# Machine-learning estimates for real and hypothetical materials

We ran ML-HSE on TiAg2F6 (space group No. 136) and found that its estimated band gap is 4.15 eV.